crystal, space group, theory, N adsorption energy (RPBE) [eV]
hexagonal Sc3GeTe2(0001) slab, P63/mmc, ML-RPBE, -1.2